Surrogate-model predictions

We ran ML-estimated HSE06 on Al on Zr's site next to As on Zr's site in monoclinic ZrO2 and found that its binding energy (attraction positive) for Al_Zr(-1) + As_Zr(+1) → Al_Zr–As_Zr(0) is 0.55 eV.

We ran ML-HSE06 on a single As atom replacing Si with Ga at a site normally held by Ge as its nearest neighbour in zinc-blende SiGe (F-43m) (an ordered alloy) and found that its pair binding energy for a Fermi level at the valence band's top is 0.62 eV.